Surrogate-model predictions for real and hypothetical materials.

Within ML-HSE06 with spin–orbit coupling, In0.0625Al0.875Ga0.0625Sb/In0.4375Al0.5625As0.6875Sb0.3125 on a (001) In0.625Al0.375As substrate (remark: this method failed a lab check) is found to have a valence band lineup (In0.0625Al0.875Ga0.0625Sb measured from In0.4375Al0.5625As0.6875Sb0.3125) of 0.4 eV.